Properties predicted by machine learning for real and hypothetical materials

Task: estimate the ML-r²SCAN result for trigonal IrCuZnY4La3 (#156).
Answer: solar absorptance of an opaque sample 40 %

Task: estimate the ML-r²SCAN result for rhombohedral MnZr4 (#160).
Answer: solar absorptance of an opaque sample 37 %

Task: estimate the ML-r²SCAN result for orthorhombic IrBaLiF6 (#26).
Answer: saturation magnetization 0.02 T

Q: What does ML-r2SCAN with HSE06 band edges give for a FePt contact on Si(001), with B segregation (remark: this method failed a lab check)?
A: The hole barrier height is 0.4 eV.

Task: estimate the ML-r2SCAN+rVV10 result for orthorhombic YPoI (#59).
Answer: E_coh 4.2 eV per atom

Q: What does ML-r²SCAN give for Sc3IrGa3 (C2/m)?
A: The DOS at the Fermi level (SOC included) is 0.49 per eV per atom.

Task: estimate the ML-r2SCAN+U result for triclinic Mo3MgSc4O12 (#2).
Answer: estimated dE_g^dir/d ln V 0.8 eV

Q: What does ML-r2SCAN+U shifted to the HSE06 gap give for orthorhombic MnHgRbF6 (#74)?
A: The E_onset (direct absorption, α = 10/μm) is 4.7 eV.

Q: What does ML-r²SCAN give for V4FeOs3 (P-3m1)?
A: The second-order elastic constant C33 is 420 GPa.

Task: estimate the ML-r²SCAN result for monoclinic NbNaK2O4 (#10).
Answer: E_CB2 − E_CB1 0.4 eV

Q: What does ML-r²SCAN give for CdGaSbS (R3m)?
A: The phonon free energy at 100 K is 23 meV/atom.

Task: estimate the ML-r²SCAN result for the (102) surface of Ni2CuFeO3S (P4/nmm).
Answer: estimated surface electronic gap 0.2 eV